Estimated by a model fitted to DFT

- Ti<sub>9</sub>Se<sub>2</sub>(010) on V(100): surrogate r2SCAN+rVV10 work of separation per unit area 3.34 J/m2
- AuSn(10-10) on Y<sub>2</sub>Si<sub>2</sub>O<sub>7</sub>(010): surrogate r2SCAN+rVV10 (remark: this method failed a lab check: work of separation) work of separation per unit area 0.83 J/m2
- RuAs<sub>2</sub>(101) on GaSb(110): surrogate r2SCAN+rVV10 work of separation per unit area 1.43 J/m2
- YSe(100) on cubic CsPbBr<sub>3</sub>(100): surrogate r2SCAN+rVV10 (remark: this method failed a lab check: work of separation) work of separation per unit area 0.82 J/m2
- Mo<sub>2</sub>N(001) on CdSnAs<sub>2</sub>(100): surrogate r2SCAN+rVV10 (remark: this method failed a lab check: work of separation) work of separation per unit area 2.12 J/m2
- Ti<sub>2</sub>C(100) on Li<sub>3</sub>NbO<sub>4</sub>(100): surrogate r2SCAN+rVV10 (remark: this method failed a lab check: work of separation) work of separation per unit area 2.54 J/m2
- Ho(10-10) on YZn(110): surrogate r2SCAN+rVV10 work of separation per unit area 2.21 J/m2
- Ca<sub>4</sub>Bi<sub>2</sub>O(001) on Ba<sub>3</sub>GeO(010): surrogate r2SCAN+rVV10 work of separation per unit area 0.65 J/m2
- Fd-3m Lu2Ti2O7(110) on Pm-3m TlBr(110): surrogate r2SCAN+rVV10 work of separation per unit area 0.47 J/m2
- TiSi<sub>2</sub>(001) (Fddd) on NbO(110): surrogate r2SCAN+rVV10 work of separation per unit area 2.59 J/m2
- GdScO<sub>3</sub>(110) on WS<sub>2</sub>(0001): surrogate r2SCAN+rVV10 work of separation per unit area 0.36 J/m2
- Rh(110) on Al(100): surrogate r2SCAN+rVV10 work of separation per unit area 4.86 J/m2
- ScPd<sub>3</sub>(100) on MoSi<sub>2</sub>(001): surrogate r2SCAN+rVV10 work of separation per unit area 3.98 J/m2
- Mo(110) on CoB(001): surrogate r2SCAN+rVV10 work of separation per unit area 5.59 J/m2
- SrCN<sub>2</sub>(11-20) on CaHBr(001): surrogate r2SCAN+rVV10 work of separation per unit area 0.25 J/m2
- HfTe<sub>2</sub>(0001) on triclinic HfZrO<sub>4</sub>(101) [baddeleyite (-101)]: surrogate r2SCAN+rVV10 (remark: this method failed a lab check: work of separation) work of separation per unit area 0.43 J/m2